Estimates from a network trained on simulations for materials that may not exist

When Ti4Al2CAs in P-3m1 is calculated with ML-DFT-r2SCAN, the width of the hyperbolic region is 0.00 eV.